C19H24N4O2 (P1) was studied in ML-r2SCAN+rVV10, where its mean electron mass equals 7.4 electron masses.
WNi3Cu2 (Cm) was studied in ML-r2SCAN, where its plasma frequency equals 3.75 eV.
A Cr atom occupying a Nb lattice site in Sr2NbN3 (C2/c) was studied in ML-r2SCAN with HSE06 band edges (remark: further charges may be stable), where its transition level above valence band (0/-1) equals 2.38 eV.
a niobium diantimonide (001)/tetragonal germanium dioxide (100) junction was studied in ML-r2SCAN+rVV10 (remark: this method failed a lab check), where its work of separation equals 2.17 J/m².
LiTiIrSi (F-43m) (temperature: 300) was studied in ML-r2SCAN, where its mean lattice thermal conductivity with one isotope of each element at 300 K by the Boltzmann equation in r2SCAN equals 19.4 W/(m K).
Within an ML model of the study of a defect (r2SCAN, against HSE06's band edges), a Pb atom occupying a Bi lattice site in Bi2O2(SO4) (C2/c) (remark: further charges may be stable) is found to have a defect's formation energy in mid-gap, under the growth that favours it of 0.00 eV.
Cr6O (R-3m) was studied in ML-r2SCAN+rVV10, where its estimated band gap equals 0.00 eV.
Within ML-r2SCAN, Si7GeS16 (Pnma) is found to have a mean linear thermal expansion at 300 K of 14.7 ppm/K.
Within ML-r2SCAN, a neutral Co vacancy in CePdCo (P-62m) (Co-rich) is found to have a defect formation energy of 0.42 eV.
Within ML-r2SCAN, B and Ir on each other's sites in Mg7Ir12B12 (R-3m) (charge: 0) is found to have an energy to exchange two nearby atoms of 2.31 eV.
a-HfO2-Nb2O5 (molar ratio 91.9:8.1) was studied in ML-r2SCAN (remark: a learned potential made the glass), where its static dielectric constant equals 20.0.
Sr4Bi2O (P2_1/c) was studied in ML-r2SCAN+rVV10, where its estimated band gap equals 1.08 eV.
A (112)-oriented surface of AgThNTe (P4/nmm) (from the bulk band edges) was studied in ML-HSE06, where its ionization potential equals 4.50 eV.
Within ML-G0W0 with spin-orbit coupling, Cs3As6P (P4_1) is found to have an estimated band gap of 2.80 eV.
Within an ML model of a dielectric-dependent hybrid + SOC, the junction between lead hafnate and Pb0.5Ba0.5ZrO3, pseudomorphic on Sr0.5Pb0.5Hf0.75Ti0.25O3(001) (remark: this method failed a lab check) is found to have a hole barrier from the first layer into the second of 0.22 eV.
W-terminated tungsten carbide (0001) (tungsten carbide type) covered by niobium (110) was studied in ML-r2SCAN+rVV10 (remark: this method failed a lab check), where its work of separation equals 5.22 J/m².